Estimated by a model fitted to DFT

1. SrNbO3(010) deposited on WC(10-10): ML-r²SCAN+rVV10 separation work 3.28 J/m²
2. NbIr(110) deposited on cubic SrZrO3(110): ML-r²SCAN+rVV10 (remark: this method failed a lab check: work of separation) separation work 2.23 J/m²
3. P6/mmm CoSn(10-10) on P-6m2 GaSe(0001): ML-r²SCAN+rVV10 (remark: this method failed a lab check: work of separation) separation work 0.63 J/m²
4. R-3m PtCoO2(01-12) on C2/m AlNbO4(001): ML-r²SCAN+rVV10 (remark: this method failed a lab check: work of separation) separation work 1.19 J/m²
5. V3B4(110) deposited on Ta(110): ML-r²SCAN+rVV10 separation work 4.89 J/m²
6. TlI(001) deposited on ferroelectric orthorhombic HfO2(110): ML-r²SCAN+rVV10 separation work 0.72 J/m²
7. PbO(001) (litharge type)/La(111) interface: ML-r²SCAN+rVV10 (remark: this method failed a lab check: a work of adhesion's change between two substrates) ideal work of separation (W_sep) 0.62 J/m²
8. Ta5Si3(211) deposited on Hf(0001): ML-r²SCAN+rVV10 separation work 4.07 J/m²
9. P6/mmm AlB2(0001) on P63/mcm Zr5Si3(0001): ML-r²SCAN+rVV10 separation work 3.52 J/m²
10. NdCd(110) deposited on Hf5Ge3(10-10): ML-r²SCAN+rVV10 separation work 2.82 J/m²
11. LaMg3(111) deposited on Sm2O2S(0001): ML-r²SCAN+rVV10 (remark: this method failed a lab check: work of separation) separation work 1.57 J/m²
12. Pnnm OsSb2(010) on Fm-3m K2Te(110): ML-r²SCAN+rVV10 separation work 0.52 J/m²
13. R-3c Ga2O3(01-12) on Cmc21 Zn2PN3(100): ML-r²SCAN+rVV10 separation work 2.6 J/m²
14. Ni2Ge(100) deposited on TmMg(110): ML-r²SCAN+rVV10 separation work 3.28 J/m²
15. PaN(100) deposited on Cu(111): ML-r²SCAN+rVV10 separation work 2.29 J/m²
16. CuAu(001) deposited on MgSb2O6(001): ML-r²SCAN+rVV10 (remark: this method failed a lab check: work of separation) separation work 2.6 J/m²
17. monoclinic MoO2(100) deposited on Pa(101): ML-r²SCAN+rVV10 separation work 4.19 J/m²
18. Nb5Se4(110) deposited on cubic ZrO2(110): ML-r²SCAN+rVV10 (remark: this method failed a lab check: work of separation) separation work 1.12 J/m²
19. Zr2Se(010) deposited on CdZnTe2(100) [zincblende (110)]: ML-r²SCAN+rVV10 (remark: this method failed a lab check: work of separation) separation work 1.59 J/m²
20. Pnnm CrB4(001) on P6/mmm La10Si8O3(10-10): ML-r²SCAN+rVV10 separation work 2.83 J/m²
21. R-3m Ba3Nb2O8(01-12) on I-42d CuAlS2(101): ML-r²SCAN+rVV10 separation work 1.23 J/m²
22. BaSiF6(11-20) deposited on AlF3(0001): ML-r²SCAN+rVV10 separation work 0.64 J/m²
23. MgCu2(110) deposited on Mo5Ge3(110): ML-r²SCAN+rVV10 separation work 3.27 J/m²
24. P213 CoSi(100) on R-3 BaSnF6(11-20): ML-r²SCAN+rVV10 (remark: this method failed a lab check: work of separation) separation work 0.37 J/m²